Machine-learning estimates, not calculations

ML-predicted HSE06 gives the nearest-neighbour configuration of the Li interstitial and the Cl interstitial in alpha-Al2O3 (remark: shallow levels aren't counted) a 0/-2 thermodynamic level (from VBM) of 7.87 eV.
ML-HSE06 gives P at a site normally held by N immediately neighbouring substitutional O on the N site in beta-Si3N4 (remark: shallow levels aren't counted) a ε(+1/-1) above the valence band maximum of 3.72 eV.
ML-HSE06 gives the Hf_Al-Mn_i complex in wurtzite AlN (remark: shallow levels aren't counted) a +1/0 level relative to the VBM of 4.48 eV.
surrogate HSE06 predicts that a complex of cadmium substituting for hafnium and a S_O substitution in polar orthorhombic HfO2 (remark: shallow levels aren't counted) has a ε(+4/+2) referenced to the valence band edge of 1.51 eV.
ML-estimated HSE06 gives C on Sn's site next to Fe on Sn's site in rutile SnO2 (remark: shallow levels aren't counted) a (+1/0) level measured from the valence band maximum of 1.19 eV.
estimated HSE06 gives a Hf-on-C substitution complexed with an interstitial vanadium atom in 4H-silicon carbide in P6_3mc, no. 186 (remark: shallow levels aren't counted) a (5+/3+) charge transition level above the VBM of 0.01 eV.
ML-predicted HSE06 predicts that Al on Zr's site next to Re on Zr's site in HfZrO4 in Pc (an ordered alloy) (remark: shallow levels aren't counted) has a transition level above valence band (0/-1) of 3.82 eV.
ML-HSE06 predicts that one Mn atom in an interstitial position directly beside I substituting for S in 2H-WS2 (remark: shallow levels aren't counted) has a transition level above valence band (+1/0) of 1.46 eV.
ML-predicted HSE06 gives a complex of C replacing a La atom and a Li_i interstitial in rhombohedral LaAlO3 in R-3c (remark: shallow levels aren't counted) a E(+2/0) − E_VBM of 3.27 eV.
ML-HSE06 gives a N interstitial defect paired with a vanadium interstitial defect in GaP (remark: shallow levels aren't counted) a transition level ε(+1/+2) measured from the VBM of 0.21 eV.
ML-predicted HSE06 gives a complex of a B_Ga substitution and Zr on the Ga site in β-Ga2O3 (remark: shallow levels aren't counted) a transition level for +2/+1 relative to the VBM of 0.29 eV.
surrogate HSE06 gives the P monovacancy next to Cl substituting for P in zinc-blende InP (remark: shallow levels aren't counted) a +3/+1 ionization level above the VBM of 0.49 eV.